Estimates for ideal, clean interfaces

{"compound": "cubic NiAl(110) covered by bcc Mo(100)", "method": "ML-estimated r²SCAN+rVV10", "work of separation [J/m²]": 3.8}
{"compound": "eulytite-type Bi₄Ge₃O₁₂(110) covered by hexagonal Ti₅Si₃(101̄0)", "method": "ML-estimated r²SCAN+rVV10", "remark": "this method failed a lab check: work of separation", "work of separation [J/m²]": 3.4}
{"compound": "tetragonal V₈N(100) covered by cubic LuS(100)", "method": "ML-estimated r²SCAN+rVV10", "work of separation [J/m²]": 2.7}
{"compound": "PbFCl-type LaSF(001) covered by tetragonal GeO₂(100)", "method": "ML-estimated r²SCAN+rVV10", "work of separation [J/m²]": 0.3}
{"compound": "R-3 CaSnO3(10-14) on Pnma LaGaO3(001)", "method": "ML-estimated r²SCAN+rVV10", "work of separation [J/m²]": 2}
{"compound": "Li(110) on Zr-ended Zr2SnC(0001) (211 MAX structure)", "method": "ML-estimated r²SCAN+rVV10", "remark": "this method has passed no lab check, and failed one on pairs that react", "work of separation [J/m²]": 2}
{"compound": "Pm-3m ScF3(110) on P-4m2 InGaSb2(100) [zincblende (110)]", "method": "ML-estimated r²SCAN+rVV10", "work of separation [J/m²]": 0.5}
{"compound": "Pm-3m Ni3Si(110) on Im-3m Li(111)", "method": "ML-estimated r²SCAN+rVV10", "work of separation [J/m²]": 2.7}
{"compound": "P63/m Nb3Se4(10-10) on P41212 SiO2(001)", "method": "ML-estimated r²SCAN+rVV10", "remark": "this method failed a lab check: work of separation", "work of separation [J/m²]": 1.4}
{"compound": "orthorhombic ScGe(010) covered by hexagonal NiSb(101̄1)", "method": "ML-estimated r²SCAN+rVV10", "work of separation [J/m²]": 2.4}
{"compound": "hcp Tl(0001) covered by cubic CoAl(111)", "method": "ML-estimated r²SCAN+rVV10", "work of separation [J/m²]": 2.2}
{"compound": "TiN(001) on a TiO₂(101) (rutile structure) substrate", "method": "ML-estimated r²SCAN+rVV10", "remark": "this method failed a lab check: a work of adhesion's change between two substrates", "work of separation [J/m²]": 1.2}
{"compound": "tetragonal Zr₃Te(100) covered by cubic SrHg(110)", "method": "ML-estimated r²SCAN+rVV10", "work of separation [J/m²]": 1.7}
{"compound": "rhombohedral KHoS₂(0001) covered by tetragonal PtS(100)", "method": "ML-estimated r²SCAN+rVV10", "work of separation [J/m²]": 0.9}
{"compound": "Na(110) on Ta-ended TaN(10−12) (tungsten carbide structure)", "method": "ML-estimated r²SCAN+rVV10", "remark": "this method has passed no lab check, and failed one on pairs that react", "work of separation [J/m²]": 1.4}
{"compound": "Sr(111) on a MoSi-terminated Mo₃Si(001) (A15 structure) substrate", "method": "ML-estimated r²SCAN+rVV10", "remark": "this method has passed no lab check, and failed one on pairs that react", "work of separation [J/m²]": 2}
{"compound": "pyroxene-type BiGaO₃(001) covered by tetragonal Mo₅Ge₃(101)", "method": "ML-estimated r²SCAN+rVV10", "remark": "this method failed a lab check: work of separation", "work of separation [J/m²]": 1.8}
{"compound": "tetragonal TiAl(110) covered by hcp Os(0001)", "method": "ML-estimated r²SCAN+rVV10", "work of separation [J/m²]": 4.8}
{"compound": "orthorhombic PdSi(011) covered by trigonal Zr₅Te₆(101̄0)", "method": "ML-estimated r²SCAN+rVV10", "work of separation [J/m²]": 1.3}
{"compound": "A15 Nb₃Au(100) covered by γ′-Cu₃Al(001)", "method": "ML-estimated r²SCAN+rVV10", "work of separation [J/m²]": 3.5}
{"compound": "R-3m Bi3Se4(0001) on I4/mcm Ta2B(101)", "method": "ML-estimated r²SCAN+rVV10", "work of separation [J/m²]": 3}
{"compound": "monoclinic CuAl(101̄) covered by tetragonal CuAu(110)", "method": "ML-estimated r²SCAN+rVV10", "work of separation [J/m²]": 2.9}
{"compound": "P6/mmm NdGa2(0001) on Pm-3m MgAu(110)", "method": "ML-estimated r²SCAN+rVV10", "work of separation [J/m²]": 2}
{"compound": "tetragonal AgInS₂(101) covered by hexagonal InGaO₃(0001)", "method": "ML-estimated r²SCAN+rVV10", "work of separation [J/m²]": 0.8}
{"compound": "tetragonal CuInS₂(103) covered by orthorhombic PtSi(011)", "method": "ML-estimated r²SCAN+rVV10", "remark": "this method failed a lab check: work of separation", "work of separation [J/m²]": 1.6}
{"compound": "rhombohedral CsICl₂(011̄2) covered by monoclinic CoGe(001)", "method": "ML-estimated r²SCAN+rVV10", "remark": "this method failed a lab check: work of separation", "work of separation [J/m²]": 1.3}
{"compound": "hexagonal MoTe₂(0001) covered by tetragonal MnIr(101)", "method": "ML-estimated r²SCAN+rVV10", "remark": "this method failed a lab check: work of separation", "work of separation [J/m²]": 1.2}
{"compound": "cubic LaRu₂(100) covered by tetragonal W₂B(001)", "method": "ML-estimated r²SCAN+rVV10", "work of separation [J/m²]": 4.7}
{"compound": "orthorhombic Y₃TaO₇(010) covered by tetragonal BiOF(001)", "method": "ML-estimated r²SCAN+rVV10", "work of separation [J/m²]": 1}
{"compound": "F-43m AlP(110) on Pnma YScO3(100)", "method": "ML-estimated r²SCAN+rVV10", "work of separation [J/m²]": 2}
{"compound": "half-Heusler ZrCoBi(100) covered by orthorhombic ZrGe₂(010)", "method": "ML-estimated r²SCAN+rVV10", "remark": "this method failed a lab check: work of separation", "work of separation [J/m²]": 2.9}
{"compound": "tetragonal Mn₂Au(110) covered by α-Pt₂Si(112)", "method": "ML-estimated r²SCAN+rVV10", "work of separation [J/m²]": 2.9}